ML estimates for possibly hypothetical materials (not calculations):

Ti2ZnGa (space group P4/mmm)
functional: ML-r²SCAN
reflectance at 450 nm: 49.0 %

LiMg2AlTeSe3 (space group Pmn21)
functional: ML-r2SCAN+rVV10
energy spacing of the two uppermost valence bands: 0.033 eV

Ru5Si3(010) (Pbam) deposited on AgGaSe2(101) (I-42d)
functional: ML-r2SCAN+rVV10
minimum distance across the interface d_min: 2.36 angstrom

MgVFe3Br6F4 (space group P4_2/mnm, no. 136), for T = 300 K
functional: ML-r2SCAN+U
90% thermal conductivity accumulation frequency: 137 cm⁻¹

BaMg3Ti3SnO12 (space group Im-3, no. 204), for T = 300 K
functional: ML-r²SCAN
median group speed of heat-conducting phonon modes: 3.93 km s⁻¹

RaMg(SeO4)2 (space group R-3, no. 148)
functional: ML-r2SCAN shifted to the HSE06 gap
Abbe number V_d: 57.0

Hg5OS4 (space group I-4m2, no. 119), substitutional magnesium on the oxygen site
functional: ML-r2SCAN with HSE06 band edges
remark: further charges may be stable
transition level ε(+1/0) measured down from the CBM: 0.00 eV

BaTiMn2O6 (space group Cmc21)
functional: ML-r2SCAN+U
energy advantage of parallel spin alignment over the best alternative arrangement: -9 meV per magnetic atom

Mg3BN3 (space group P6_3/m, no. 176)
functional: ML-r²SCAN
total magnetic moment per atom: 0.000 Bohr magnetons per atom

Bi2SeO6 (space group Cmce, no. 64)
functional: ML-HSE06
estimated minimum vertical gap between the valence and conduction bands: 2.67 eV

Pb3La2S6 (space group C2/m, no. 12)
functional: ML-r2SCAN+rVV10 shifted to the HSE06 gap
linear absorption coefficient (direct transitions, 589 nm): 0.0 per μm

Na3SrMo4F16 (space group P21/c)
functional: ML-r2SCAN shifted to the HSE06 gap
direct optical absorption onset E_onset at 1 μm⁻¹: 4.56 eV